Predictions of a model fitted to DFT for real and hypothetical materials (not simulated directly)

Within ML-r²SCAN and r²SCAN+rVV10, monoclinic strontium silver bismuth selenide (SrAgBiSe3) [P21/m] is found to have an electronic polarisability of 28.1 Å³ per formula unit.
Within ML-r²SCAN+U, a (100) slab of orthorhombic aluminum zirconium oxide (Al2ZrO5) [Cmcm] is found to have a filled surface states above valence top of 0.302 eV.
trigonal Y-Mg-Pb-Al compound YMgPb2Al2 [P-3m1] was studied in ML-r²SCAN, where its absorption of a small sphere in water (700 to 1350 nm) equals 3.83 μm²/μm³.
Within ML-r²SCAN, tetragonal calcium nickel silicide (CaNi4Si4) [I4/m] is found to have a reflectance (450 nm) of 52.2 %.
Within ML-r²SCAN+U shifted to the HSE06 gap, monoclinic lanthanum thallium iron oxide (LaTlFe3O5) [P21/m] is found to have a direct absorption at 589 nm of 0.5 per μm.
monoclinic Rb-Ag-Au-Bi compound Rb4AgAuBi2 [C2/m] was studied in ML-r²SCAN+rVV10, where its cohesive energy equals 2.34 eV/atom.
triclinic SrZnPH [P-1] was studied in ML-r²SCAN shifted to the HSE06 gap, where its onset of direct absorption at 10 per μm equals 3.13 eV.
monoclinic K-Na compound K2Na5 [C2/c] was studied in ML-r²SCAN, where its elastic constant (C12) equals 3 GPa.
tetragonal Ba-La-Cu compound BaLaCu [P4/nmm] was studied in ML-r²SCAN, where its interband ε2 (0.75 eV) equals 32.0.
tetragonal silver scandium lutetium telluride (Ag2ScLuTe4) [I-42m] was studied in ML-DD-r²SCANH with spin-orbit coupling, where its excess of the least direct gap over the band gap by DD-r2SCANH equals 0.275 eV.
tetragonal MoO(ZrO4) [P-421m] (300 K) was studied in ML-r²SCAN+U, where its isochoric heat capacity equals 2.19 MJ/(m³ K).
Within ML-r²SCAN, FrGaO2 [Fd-3m] is found to have a r2SCAN gap without the coupling of 3.72 eV.
Ba2ZnBiP [P21/m] was studied in ML-r²SCAN+rVV10 shifted to the HSE06 gap, where its refractive index at 589 nm equals 3.78.
Within ML-r²SCAN, trigonal Ca-Pd-Pt-Al compound Ca2Pd3PtAl2 [P3m1] is found to have a reflectance (550 nm) of 52.1 %.
hexagonal Sr-Rh-Zn-Sn compound Sr3RhZn3Sn2 [P-62m] was studied in ML-r²SCAN, where its wavelength (dip in reflectance) equals 459 nm.
tetragonal AcCuAsF [P4/nmm] was studied in ML-r²SCAN, where its elastic constant (C11) equals 169 GPa.
Within ML-r²SCAN + spin-orbit coupling, tetragonal Sr2ScO3Cl [P4/nmm] is found to have a conduction spin splitting of 0.0 meV.
monoclinic Ca-Mo-Bi compound Ca5MoBi6 [C2/m] was studied in ML-r²SCAN+rVV10, where its interband ε2 (1.25 eV) equals 19.6.
Ga2GeO4 [P1] (at 300 K) was studied in ML-r²SCAN, where its lattice thermal conductivity (c) equals 4.7 W/(m K).
hexagonal Gd2Sc4Ta6W3N21 [P-6m2] was studied in ML-r²SCAN, where its volume equals 12.0 Å³ per atom.
A F_S center in tetragonal indium(III) sulfide was studied in ML-DD-RSH-CAM (remark: further charges may be stable), where its transition level below conduction band (+1/0) equals 0.06 eV.
Within ML-r²SCAN, cubic Ca-Rh-Mn compound CaRhMn2 [Fm-3m] is found to have a permittivity at 633 nm (ε2) of 15.7.
Within ML-r²SCAN, LiCaMgAsAu3 [I4/mmm] is found to have a density of 9.03 g/cm³.
Within ML-r²SCAN, tetragonal platinum palladium silicide (PtPdSi) [P4/nmm] is found to have a lowest plasma frequency of 3.65 eV.
A Sb_Ge center in orthorhombic barium magnesium germanide (BaMgGe) [Pnma] was studied in ML-r²SCAN with HSE06 band edges (remark: further charges may be stable), where its transition level below conduction band (+1/0) equals 0.00 eV.
Within ML-r²SCAN, tetragonal Ca-Cu-Ni-Au compound Ca3Cu3Ni2Au [P4/mmm] is found to have a Debye temperature of 280 K.
Within ML-r²SCAN, monoclinic strontium niobium silicide (Sr2Nb3Si2) [P2/m] is found to have a lowest plasmon of 14.3 eV.
Within ML-r²SCAN, cubic Sr-Ca-Pr-Zr compound Sr2Ca12Pr3Zr3 [Pm-3m] is found to have a reflectance (450 nm) of 54.3 %.
F on Se's site in Sr6SeS5 [C2/m] (in the growth that favours it most) was studied in ML-r²SCAN+rVV10 with HSE06 band edges (remark: further charges may be stable), where its formation energy with Fermi level at valence band top (charge -1) equals 4.89 eV.
Within ML-r²SCAN, Cs2TlPb [Pm-3m] is found to have an interband ε2 (1.5 eV) of 10.8.
Within ML-r²SCAN, rhombohedral La-Ca-Ni-Al compound LaCa2Ni2Al7 [R-3m] is found to have a wavelength (dip in reflectance) of 528 nm.
orthorhombic CaScCuTeSe2 [Cmcm] was studied in ML-r²SCAN + spin-orbit coupling, where its conduction spin splitting coefficient α equals 0.0000 eV Å.